Surrogate-model predictions

ML-estimated HSE06 gives scandium on the magnesium site next to tellurium substituting for oxygen in MgO in Fm-3m (remark: shallow levels aren't counted) a 0/-1 ionization level above the VBM of 6.3 eV.
estimated HSE06 gives a complex of tellurium on the selenium site and a missing zinc atom in zinc-blende ZnSe a binding energy associated with Te_Se(0) + v_Zn(+1) → Te_Se–v_Zn(+1) of 1.47 eV.
ML-HSE06 gives F occupying one As site and Ni at an interstitial site side by side in zinc-blende GaAs a complex binding energy with E_F at the conduction band's bottom of 0.92 eV.
ML-estimated HSE06 predicts that the I_O-Ta_In complex in InGaZnO4 in P2/m (an ordered alloy) has a binding energy (positive if they attract) (Fermi level at mid-gap) of -0.68 eV.